Output of a DFT surrogate for possibly hypothetical materials:

Calculations on CuHf2N [P6_3/mmc] with ML-r2SCAN, from the Fermi surface yield an average unscreened plasma frequency of 3.79 eV. With ML-r²SCAN, we obtain for Pt12Cr3Ti [Im-3m] a bare plasma frequency ω_pl of 4.19 eV. With ML-r2SCAN, from the Fermi surface, we obtain for Sc5CN4 [P4/nmm] an average unscreened plasma frequency of 2.97 eV. Calculations on Ti3S2VB4 [Amm2] with ML-r²SCAN yield a bare plasma frequency ω_pl of 3.02 eV. Calculations on Ni2GaZnCr4 [P-6m2] with ML-r²SCAN yield a bare plasma frequency ω_pl of 2.10 eV. With ML-r²SCAN, we obtain for MgNi2Al4 [Pnma] a bare plasma frequency ω_pl of 4.93 eV. Calculations on MnHo2C4 [P-1] with ML-r²SCAN yield a bare plasma frequency ω_pl of 2.19 eV. Calculations on HfSn2P [Amm2] with ML-r²SCAN yield a bare plasma frequency ω_pl of 4.80 eV. With ML-r2SCAN+rVV10, we obtain for Bi4Pt3 [C2/m] a bare plasma frequency ω_pl of 5.11 eV. Calculations on Mn3V3B8 [Pmm2] with ML-r²SCAN yield a bare plasma frequency ω_pl of 3.23 eV. With ML-r²SCAN, we obtain for Sc10In2As5Pd3 [Amm2] a bare plasma frequency ω_pl of 2.41 eV. With ML-r²SCAN, we obtain for Ni2PtCu2Sb2 [C2/m] a bare plasma frequency ω_pl of 5.03 eV. With ML-r²SCAN, we obtain for Ir16Zn3Sc2Mg3 [P3m1] a bare plasma frequency ω_pl of 3.12 eV. With ML-r²SCAN, we obtain for Sn2Cu4Fe3Nb6Ta9 [P4/mmm] a bare plasma frequency ω_pl of 2.91 eV. With ML-r²SCAN, we obtain for AlIrHf [P6_3/mmc] a bare plasma frequency ω_pl of 5.39 eV. Calculations on AlNbB4 [P6/mmm] with ML-r²SCAN yield a bare plasma frequency ω_pl of 4.97 eV. With ML-r²SCAN, we obtain for MgTi2Pt6 [P42/mnm] a bare plasma frequency ω_pl of 3.28 eV. Calculations on La6Mg2Zn [C2/m] with ML-r²SCAN yield a bare plasma frequency ω_pl of 2.49 eV. Calculations on Au2V3Ti3 [R32] with ML-r²SCAN yield a bare plasma frequency ω_pl of 1.87 eV. Calculations on Hf2InSe4 [Imm2] with ML-r2SCAN, from the Fermi surface yield an average unscreened plasma frequency of 2.60 eV. With ML-r2SCAN+rVV10, we obtain for SnBa2P [Cm] a bare plasma frequency ω_pl of 0.89 eV. With ML-r2SCAN, from the Fermi surface, we obtain for Ag4Zn4AlMg2Hf2 [Pmm2] an average unscreened plasma frequency of 4.37 eV. Calculations on Fe3Nb2 [P-3m1] with ML-r2SCAN+rVV10 yield a bare plasma frequency ω_pl of 2.83 eV. Calculations on ZnTi7N2 [Fm-3m] with ML-r²SCAN yield a bare plasma frequency ω_pl of 2.13 eV.